Machine-learning estimates, not calculations

Q: What does surrogate r2SCAN+rVV10 give for Fm3̄m ScN(100) on a P4/nmm CaHBr(001) substrate?
A: The work of separation per unit area is 0.3 J/m².